We used a machine-learned model to estimate what the named method would give for every value below; these are not calculations or measurements. Some random noise has been added.

The estimated r2SCAN meta-GGA prediction for the relaxed work of adhesion of the Ta (110)/C-terminated Ti₃AlC (111) interface after the addition of a sheet density of 2.2e14 O atoms per cm² (remark: not checked against measurements) is about 4.6 J/m².
Result for the Na (110)/SrF₂ (111) stack with B at a coverage of 0.83 ML between the layers (remark: not checked against measurements), estimated r2SCAN meta-GGA level, interfacial work of separation: 0.03 J/m².
If you need the interfacial work of separation (both surfaces relaxed, impurity retained by the one that binds it more strongly) for CoSi (110) covered first with an amount of H equivalent to 1/2 ML and then with TiN (001) (remark: not checked against measurements), estimated r2SCAN meta-GGA gives about 0.0 J/m².
Modelling a layer of Fe (110) on a substrate of Al-terminated LiAlO₂ (101) with Cl at 8.4 atoms per nm² sandwiched between them (remark: this method failed a lab check: a work of adhesion's change between two substrates) with estimated r2SCAN+rVV10, one finds that the work of separation (relaxed separated slabs minus the joined interface, per unit area, with the impurity on its preferred side) is about 0.5 J/m².
The estimated r2SCAN meta-GGA prediction for the relaxed separation work (lower of the values for leaving the impurity on the film or on the substrate) of the Ti (0001)/Al-terminated Ti₂AlC (0001) junction incorporating 5.3e14 atoms/cm² of N (remark: not checked against measurements) is 3.0 J/m².
Question: For Ba (110) on Zr-terminated ZrB₂ (0001) with 1.9 atoms of H per square nanometre trapped beneath the film (remark: this method has passed no lab check, and failed one on pairs that react), what is the work of separation (relaxed, with the impurity staying on whichever surface gives the lower energy) in estimated r2SCAN+rVV10? Answer: 1.8 J/m².
For a system consisting of Au (001) on NaCl (110) with F at 3/4 monolayer coverage where the two meet (remark: this method failed a lab check: a work of adhesion's change between two substrates), the estimated r2SCAN+rVV10 relaxed separation work is 0.93 J/m².
Estimated r2SCAN meta-GGA | the Ni (001)-on-corundum-type Al₂O₃ (112̄0) interface carrying a sheet density of 1.3e15 C atoms per cm² (remark: not checked against measurements) | relaxed work of separation (impurity left on the energetically preferred surface) | 0.0 J/m²
According to estimated r2SCAN+rVV10, the work of separation (relaxed separated slabs minus the joined interface, per unit area, with the impurity on its preferred side) for a layer of Rh (111) on a substrate of LaAlO₃ (101̄0) with a sheet density of 7.9e14 N atoms per cm² sandwiched between them (remark: this method failed a lab check: a work of adhesion's change between two substrates) equals 1.04 J/m².
